Learned estimates of DFT results for materials that may not exist (not calculations)

compound  symmetry  method  remark  result
(010)-oriented orthorhombic Y5CoBi2 surface  Pnma  ML-r2SCAN+rVV10  -  surface energy 1.0 J/m²
a-SiO2/a-HfO2 interface with Tb–La oxide interlayer (cation ratio 75:25)  -  ML-r2SCAN  a learned potential made the glass; this method failed a lab check; the HfO2 is largely crystalline  threshold shift -0.48 V
a-Al0.64Y0.36O0.879N0.414  -  ML-r2SCAN with HSE06's shift  a learned potential made the glass; this method failed a lab check  predicted Tauc gap 4.2 eV
tetragonal Ac6GaSbO13  I4_1/amd  ML-HSE06  -  electronic permittivity 3.8